Learned estimates of DFT results for possibly hypothetical materials

a-Si₀.₈₄Sc₀.₁Ti₀.₀₆O₁.₉₅ by an ML model of a learned potential → mass density 2.28 g/cm³
VZn2Al in Pnma by ML-r2SCAN → enthalpy of formation -0.13 eV per atom
Si₂CN₄(100)/trigonal silica(101̄1) junction, lattice match 2 by ML-r²SCAN+rVV10 with HSE06 band edges → valence band offset (Si₂CN₄ relative to SiO₂) 2.05 eV
GePd₃O₈ in P3₂21, Ge-site Al (AlGe) by ML-DD-RSH-CAM (remark: further charges may be stable) → charge-state transition level (0/1-) referenced to the VBM 1.12 eV